ML estimates for possibly hypothetical materials (not first-principles results)

With ML-r2SCAN, we obtain for trigonal CuFe₉Al₃Mn₃Y₂ [P3m1] a ρ(300 K) of 71 uOhm cm.
Calculations on tetragonal Ga₂Ir₂Sr [I4/mmm] with ML-r2SCAN yield a ρ(300 K) of 23.8 uOhm cm.